Estimates for ideal, clean interfaces

Calculations on AgCuS(010) (Cmcm) covered by ZnGa2Se4(001) (I-4) with ML-r2SCAN+rVV10 yield a work of separation (WoS) of 0.95 J/m2.
With ML-r2SCAN+rVV10, we obtain for TaRu(110) (P4/mmm) covered by Ti2C(100) (Fd-3m) a work of separation (WoS) of 3.99 J/m2.
Calculations on YF3(101) (Pnma) covered by YSi2(11-20) (P6/mmm) with ML-r2SCAN+rVV10 (remark: this method failed a lab check: work of separation) yield a work of separation (WoS) of 0.64 J/m2.
Calculations on MgPd(110) (Pm-3m) covered by Ra(110) (Im-3m) with ML-r2SCAN+rVV10 yield a work of separation (WoS) of 1.46 J/m2.
With ML-r2SCAN+rVV10, we obtain for Zr5Ge3(0001) (P63/mcm) covered by FeCo(110) (Pm-3m) a work of separation (WoS) of 3.46 J/m2.
Calculations on Pm-3m PrMg(110) on Pnnm RuSb2(110) with ML-r2SCAN+rVV10 (remark: this method failed a lab check: work of separation) yield a work of separation (WoS) of 2.02 J/m2.
Calculations on Pt2Si(101) (I4/mmm) covered by HfRu(110) (Pm-3m) with ML-r2SCAN+rVV10 yield a work of separation (WoS) of 3.62 J/m2.
Calculations on RbHoS2(0001) (R-3m) covered by Re(0001) (P63/mmc) with ML-r2SCAN+rVV10 (remark: this method failed a lab check: work of separation) yield a work of separation (WoS) of 0.38 J/m2.
With ML-r2SCAN+rVV10, we obtain for Pm-3m ZrRh3(100) on Pm-3m TiIr3(111) a work of separation (WoS) of 4.81 J/m2.
With ML-r2SCAN+rVV10, we obtain for AlN(10-10) (P63mc) covered by MgGeP2(100) (I-42d) a work of separation (WoS) of 1.68 J/m2.
Calculations on CaAg(010) (Cmcm) covered by Ti5Al2C3(0001) (R-3m) with ML-r2SCAN+rVV10 yield a work of separation (WoS) of 1.95 J/m2.
Calculations on HfZrO4(001) (P21) [ferroelectric hafnia (100)] covered by NbC(100) (Fm-3m) with ML-r2SCAN+rVV10 (remark: this method failed a lab check: work of separation) yield a work of separation (WoS) of 1.8 J/m2.
Calculations on Ce(111) on Ta2Si(101) (CuAl2 structure) with ML-r2SCAN+rVV10 (remark: this method has passed no lab check, and failed one on pairs that react) yield an interfacial cleavage energy of 3.21 J/m2.
Calculations on AlInN2(100) (Pmc21) [wurtzite (11-20)] covered by FeNi(001) (P4/mmm) with ML-r2SCAN+rVV10 (remark: this method failed a lab check: work of separation) yield a work of separation (WoS) of 3.04 J/m2.
With ML-r2SCAN+rVV10, we obtain for PaIr3(110) (Pm-3m) covered by YSi2(10-10) (P6/mmm) a work of separation (WoS) of 4.58 J/m2.
Calculations on TbVO4(110) (I41/amd) covered by ZnSiN2(100) (Pna21) with ML-r2SCAN+rVV10 yield a work of separation (WoS) of 1.37 J/m2.
With ML-r2SCAN+rVV10, we obtain for P21/m MoTe2(001) on Im-3m Ra(100) a work of separation (WoS) of 0.96 J/m2.
Calculations on RbH(100) (Fm-3m) covered by Na3As(0001) (P63/mmc) with ML-r2SCAN+rVV10 yield a work of separation (WoS) of 0.4 J/m2.
Calculations on Ta2B(001) (I4/mcm) covered by In(001) (I4/mmm) with ML-r2SCAN+rVV10 yield a work of separation (WoS) of 2.54 J/m2.
Calculations on Pt6Si5(001) (P21/m) covered by MoB(001) (I41/amd) with ML-r2SCAN+rVV10 yield a work of separation (WoS) of 3.57 J/m2.
With ML-r2SCAN+rVV10, we obtain for Rb2O(110) (Fm-3m) covered by BeO(11-20) (P63mc) a work of separation (WoS) of 0.9 J/m2.
Calculations on CrB4(101) (Pnnm) covered by Ti(10-10) (P63/mmc) with ML-r2SCAN+rVV10 yield a work of separation (WoS) of 4.91 J/m2.
With ML-r2SCAN+rVV10, we obtain for P42/mnm IrO2(101) on I4/mmm TaNi2(001) a work of separation (WoS) of 3.5 J/m2.
Calculations on P21/m MoTe2(001) on R-3m GaGeTe(0001) with ML-r2SCAN+rVV10 (remark: this method failed a lab check: work of separation) yield a work of separation (WoS) of 0.25 J/m2.
With ML-r2SCAN+rVV10, we obtain for Pnma SrH2(001) on Pmn21 Cu3PSe4(010) a work of separation (WoS) of 1.14 J/m2.
With ML-r2SCAN+rVV10, we obtain for GaSe(0001) (P-6m2) covered by PaIr3(111) (Pm-3m) (remark: this method failed a lab check: work of separation) a work of separation (WoS) of 1.04 J/m2.
Calculations on P4/mmm MnIr(101) on P-3m1 CaMg2Sb2(0001) with ML-r2SCAN+rVV10 (remark: this method failed a lab check: work of separation) yield a work of separation (WoS) of 1.81 J/m2.
Calculations on Rb2CaH4(001) (I4/mmm) covered by FeNi3(100) (Pm-3m) with ML-r2SCAN+rVV10 (remark: this method failed a lab check: work of separation) yield a work of separation (WoS) of 0.74 J/m2.
Calculations on CoSn2(110) (I4/mcm) covered by Pd4Se(100) (P-421c) with ML-r2SCAN+rVV10 yield a work of separation (WoS) of 3.07 J/m2.
Calculations on CuAu(001) (P4/mmm) covered by TiGa3(112) (I4/mmm) with ML-r2SCAN+rVV10 yield a work of separation (WoS) of 2.97 J/m2.
With ML-r2SCAN+rVV10, we obtain for Tc(0001) (P63/mmc) covered by MoP(10-10) (P-6m2) a work of separation (WoS) of 4.48 J/m2.
With ML-r2SCAN+rVV10, we obtain for BaBiO3(001) (C2/m) covered by Co2FeAl(111) (Fm-3m) (remark: this method failed a lab check: work of separation) a work of separation (WoS) of 2.17 J/m2.